| Crystal | Symmetry | Theory | Result |
|---|---|---|---|
| Cs3Dy2Ho4Zr9 | R3m | ML-PBEsol, from the Fermi surface | ⟨ħω_p⟩ 2.00 eV |
| Au4Ag2Cu3Mg6 | I4/mmm, no. 139 | ML-r²SCAN+rVV10, from the Fermi surface | ⟨ħω_p⟩ 7.28 eV |
| Sn2Pd5ScCa | P4/mmm, no. 123 | ML-DFT-r2SCAN | plasma frequency ωp 4.26 eV |
| RuScY | P-62m, no. 189 | ML-DFT-r2SCAN | r2SCAN plasma frequency 1.96 eV |
| Pt5Ga2Sb2 | P-1 | ML-DFT-r2SCAN | plasma frequency ωp 4.10 eV |
| OsRuNa2O6 | P21/c, no. 14 | ML-DFT-r2SCAN | plasma frequency ωp 2.24 eV |
| Sc2Y2La3Ca3Si8 | P63/mmc, no. 194 | ML-DFT-r2SCAN | plasma frequency ωp 1.55 eV |
| MgTi4Zn8In3 | I-4m2 | ML-DFT-r2SCAN | plasma frequency ωp 2.82 eV |
| SnLa3O | Pm-3m, no. 221 | ML-DFT-r2SCAN | plasma frequency ωp 4.58 eV |
| Ca4Ge3Si | Pm | ML-DFT-r2SCAN | plasma frequency ωp 2.11 eV |
| Zn5SnAlSr2 | Cmc21, no. 36 | ML-r²SCAN+rVV10 | plasma frequency ωp 3.85 eV |
| BeFe3 | Fm-3m, no. 225 | ML-DFT-r2SCAN | plasma frequency ωp 6.65 eV |
| SnPt6Y | P4/mmm, no. 123 | ML-DFT-r2SCAN | plasma frequency ωp 3.41 eV |
| SnCa2YN | P4/mmm, no. 123 | ML-DFT-r2SCAN | plasma frequency ωp 0.74 eV |
| Zn2Cu5Sc | P4/mmm, no. 123 | ML-DFT-r2SCAN | plasma frequency ωp 5.76 eV |
| Zn4Ag8Sc | I4/mmm, no. 139 | ML-DFT-r2SCAN | plasma frequency ωp 5.42 eV |
| Ag2Sr3 | P4/mmm, no. 123 | ML-r²SCAN+rVV10, from the Fermi surface | ⟨ħω_p⟩ 3.99 eV |
| ZrHfGe2 | P-1, no. 2 | ML-DFT-r2SCAN | plasma frequency ωp 2.67 eV |
| GaSr2CaN | P4/mmm, no. 123 | ML-r²SCAN+rVV10 | plasma frequency ωp 2.43 eV |
| Ga3Ni27Ge10Mo3Pt3 | C2, no. 5 | ML-DFT-r2SCAN | plasma frequency ωp 1.83 eV |
| Mo6YbGe6 | P4/mbm, no. 127 | ML-DFT-r2SCAN | plasma frequency ωp 2.13 eV |
| TlTi3 | I4/mmm, no. 139 | ML-DFT-r2SCAN | plasma frequency ωp 2.29 eV |
| Au28PtAg3Al21 | Im-3m, no. 229 | ML-DFT-r2SCAN | plasma frequency ωp 5.35 eV |
| V3Cu2Zr | P63/mmc, no. 194 | ML-DFT-r2SCAN | plasma frequency ωp 2.15 eV |
| Mn2CoS4 | C2/m, no. 12 | ML-DFT-r2SCAN | plasma frequency ωp 2.26 eV |
| Nb4Ta6O7 | I4/mmm, no. 139 | ML-DFT-r2SCAN | plasma frequency ωp 3.56 eV |
| ScCu3Si2Te2Ir | P-42m, no. 111 | ML-DFT-r2SCAN | plasma frequency ωp 3.64 eV |
| Ga12Ir6Ba | R-3m, no. 166 | ML-DFT-r2SCAN | plasma frequency ωp 2.77 eV |
| Y3Ge4 | Cmcm | ML-DFT-r2SCAN | plasma frequency ωp 2.80 eV |
| WMgLa2 | Cmcm, no. 63 | ML-DFT-r2SCAN | plasma frequency ωp 2.63 eV |
| NiInSe | P213, no. 198 | ML-DFT-r2SCAN | plasma frequency ωp 2.37 eV |
| V4AgNi5 | P63/m, no. 176 | ML-DFT-r2SCAN | plasma frequency ωp 2.22 eV |